Machine-learning estimates, not calculations

hexagonal HfB2(11-20)/cubic BaO(100) junction by surrogate r²SCAN+rVV10 (remark: this method failed a lab check: work of separation) => separation work 1.7 J/m²
R-3 MgTiO3(01-12) on R-3m SrCN2(11-20) by surrogate r²SCAN+rVV10 => separation work 1 J/m²
orthorhombic ScGe(111)/orthorhombic V2C(010) junction by surrogate r²SCAN+rVV10 => separation work 3.2 J/m²
Im-3m Mo(100) on P-421m BaTe3(100) by surrogate r²SCAN+rVV10 (remark: this method failed a lab check: work of separation) => separation work 2.9 J/m²
Fm-3m Co2FeAl(100) on Pa-3 RuTe2(100) by surrogate r²SCAN+rVV10 (remark: this method failed a lab check: work of separation) => separation work 2.2 J/m²
P63/mmc Ru(10-11) on Pnma BaCO3(101) by surrogate r²SCAN+rVV10 (remark: this method failed a lab check: work of separation) => separation work 0.8 J/m²
rhombohedral MgTiO3(0001)/trigonal GaPO4(0001) junction by surrogate r²SCAN+rVV10 => separation work 3 J/m²
cubic ZrMo2(111)/tetragonal CaHCl(001) junction by surrogate r²SCAN+rVV10 (remark: this method failed a lab check: work of separation) => separation work 0.6 J/m²
rhombohedral LaCuO3(11-20)/fcc Rh(100) junction by surrogate r²SCAN+rVV10 => separation work 2.9 J/m²
α-Pt2Si(112)/fluorite ThO2(111) junction by surrogate r²SCAN+rVV10 (remark: this method failed a lab check: work of separation) => separation work 1 J/m²
I4/mcm Ta5Ge3(110) on Pm-3n Mo3Ge(100) by surrogate r²SCAN+rVV10 => separation work 4.7 J/m²
fcc Au(111)/perovskite Ti3AlN(111) junction by surrogate r²SCAN+rVV10 => separation work 3.9 J/m²
Ca(001) on B-ended ReB2(0001) (rhenium diboride structure) by surrogate r²SCAN+rVV10 (remark: this method has passed no lab check, and failed one on pairs that react) => ideal work of separation (W_sep) 2.7 J/m²
antiperovskite Ti3InN(111)/hexagonal YCuO2(10-10) junction by surrogate r²SCAN+rVV10 (remark: this method failed a lab check: work of separation) => separation work 2.2 J/m²
I222 Ag2BaSnSe4(010) on P-3m1 CaCd2Sb2(0001) by surrogate r²SCAN+rVV10 => separation work 0.4 J/m²
hexagonal VB2(10-11)/trigonal IrGe4(0001) junction by surrogate r²SCAN+rVV10 => separation work 2.3 J/m²